Estimated by a model fitted to DFT

Crystal & Symmetry & System & Method & Result \\
\hline
4H-SiC & P63mc & F on C's site next to interstitial Ni & ML-HSE06 & energy released by the reaction F_C(+1) + Ni_i(0) → F_C–Ni_i(+1) 1.21 eV \\
polar orthorhombic HfO2 & - & Li on Hf's site next to W on Hf's site & ML-estimated HSE06 & binding energy (positive if they attract) (Li_Hf(-3) + W_Hf(-3) → Li_Hf–W_Hf(-6)) -1.14 eV \\